Estimated by a model fitted to DFT

## HfZrO4 (Pc), Ba on Zr's site next to interstitial H, an ordered alloy
surrogate HSE results
remark: shallow levels aren't counted
ε(+1/+2) − Ev: 0.62 eV

## α-quartz silica (P3221), B at the Si position paired with Hf at the Si position (B_Si–Hf_Si)
ML-predicted HSE results
binding energy for B_Si^+1 + Hf_Si^0 -> (B_Si-Hf_Si)^+1 (positive means attraction): 0.59 eV

## diamond cubic silicon, substitutional Pt atom paired with Mn in an interstitial position (Pt_Si–Mn_i)
estimated HSE results
binding energy for Pt_Si^-1 + Mn_i^0 -> (Pt_Si-Mn_i)^-1 (positive means attraction): 1.46 eV

## HfO2 (Pca21), Nb on Hf's site next to O on Hf's site
ML-HSE results
remark: shallow levels aren't counted
ε(-1/0) − Ev: 3.09 eV

## Al2O3 (R-3c), Fe migration by the interstitial mechanism, corundum, charge +4
estimated r²SCAN results
migration barrier: 4.25 eV

## bixbyite indium(III) oxide (Ia-3), Mo at the In position paired with Ni in an interstitial position (Mo_In–Ni_i)
surrogate HSE results
remark: shallow levels aren't counted
ε(+1/+2) − Ev: 2.19 eV

## wurtzite AlN (P63mc), Br on N's site next to Y on Al's site
surrogate HSE results
remark: shallow levels aren't counted
ε(0/+2) − Ev: 4.28 eV

## rutile germania, interstitial vanadium diffusion, triply positive
ML-predicted HSE results
migration barrier: 1.03 eV

## rhombohedral LAO (R-3c), Ge at the Al position paired with P at the La position (Ge_Al–P_La)
ML-HSE results
remark: shallow levels aren't counted
ε(-2/-1) − Ev: 4.66 eV

## β-silicon carbide, Ga at the C position paired with K in an interstitial position (Ga_C–K_i)
ML-estimated HSE results
binding energy for neutral pair from neutral constituents (positive means attraction): 1.95 eV

## bixbyite yttria, Ti at the Y position paired with W at the Y position (Ti_Y–W_Y)
ML-HSE results
binding energy for neutral pair from neutral constituents (positive means attraction): 0.55 eV

## β-Ga2O3 (C2/m), Hf on Ga's site next to P on O's site
ML-HSE results
binding energy for neutral pair from neutral constituents (positive means attraction): 1.66 eV

## MgO (magnesium oxide) (Fm-3m), Al at the Mg position paired with Re at the Mg position (Al_Mg–Re_Mg)
ML-estimated HSE results
binding energy for neutral pair from neutral constituents (positive means attraction): 1.22 eV

## wurtzite gallium nitride, Br_i diffusion, triply positive
ML-estimated r²SCAN results
migration barrier: 1.35 eV

## Ge (Fd-3m), Pd migration by the interstitial mechanism, diamond-cubic, charge +1
ML-predicted r²SCAN results
migration barrier: 0.18 eV

## BN (F-43m), Si on B's site next to Sr on B's site
ML-HSE results
binding energy for neutral pair from neutral constituents (positive means attraction): 4.9 eV

## zinc-blende gallium arsenide (F-43m), In at the Ga position paired with K at the Ga position (In_Ga–K_Ga)
surrogate HSE results
binding energy for In_Ga^0 + K_Ga^-1 -> (In_Ga-K_Ga)^-1 (positive means attraction): 0.03 eV

## baddeleyite (zirconium dioxide), Al at the Zr position paired with Si at the O position (Al_Zr–Si_O)
ML-HSE results
binding energy for neutral pair from neutral constituents (positive means attraction): 3.86 eV

## anatase TiO2 (I41/amd), K on Ti's site next to a vacancy of Ti
ML-estimated HSE results
binding energy for neutral pair from neutral constituents (positive means attraction): 1.11 eV

## sinoite (disilicon dinitride oxide), Sc at the Si position paired with Ti at the Si position (Sc_Si–Ti_Si)
surrogate HSE results
binding energy for neutral pair from neutral constituents (positive means attraction): 0.37 eV

## C (carbon) (Fd-3m), substitutional Sc atom paired with Co in an interstitial position (Sc_C–Co_i)
ML-predicted HSE results
binding energy for Sc_C^+1 + Co_i^+1 -> (Sc_C-Co_i)^+2 (positive means attraction): 1.06 eV

## A-type lanthana, Re at the La position paired with F in an interstitial position (Re_La–F_i)
ML-estimated HSE results
remark: shallow levels aren't counted
ε(-5/-4) − Ev: 5.23 eV

## Y3Al5O12 (Ia-3d), vanadium migration by the interstitial mechanism, garnet, charge +2
ML-estimated r²SCAN results
migration barrier: 1.21 eV

## InGaZnO4 (P2/m), Zr on Zn's site next to a vacancy of O, an ordered alloy
surrogate HSE results
binding energy for Zr_Zn^+2 + Va_O^+2 -> (Zr_Zn-Va_O)^+4 (positive means attraction): -1.26 eV